Estimates, from a fitted model

Columns: ML-estimated band gap [eV]; ML-estimated formation energy [eV atom⁻¹]; ML-estimated Debye temperature θ_D [K]
CsYbZn₀.₉₅Mg₀.₀₅S₃ = 2.67 -1.7 210
Ge₀.₀₁Sn₀.₉₉Se₂ = 1.18 -0.42 180
Cu₂GeSe₂.₃₁S₀.₆₉ = 1.12 -0.31 260
CsHf0.75W1.25O6 = 3.62 -2.7 290
V₂IBi₂O₉ = 2.48 -1.8 270
GdCsGeSe₄ = 2.45 -1.3 160
EuSbClO₂ = 1.87 -2.4 250
Br₆Pb₄S = 2.76 -0.9 120
Ti₄Ba₅O₁₃ = 3.38 -3.4 380
CuGa₀.₂₉In₀.₇₁Se₂ = 1.14 -0.53 230
In₂Cu₀.₇Ag₀.₃S₃.₅ = 1.43 -0.64 240
Ti₂MgRb₅Cl₁₅ = 2.50 -2.1 190
In₆Se₁₀Pb = 1.58 -0.61 180
NiPN₂ = 2.05 -0.31 610
Sr2V2Te2O11 = 3.08 -2.3 320
Ag₆PSe₅I = 1.48 -0.19 140